ML-HSE06 gives monoclinic ordered KSr₀.₅Ca₀.₅F₃ [P2₁/c, #14] a predicted band gap of 8.8 eV.